# ML estimates

U₃NiIr₂Ga₂Al (Amm2); ML-DFT (r2SCAN); states at the Fermi level 0.72 per eV per atom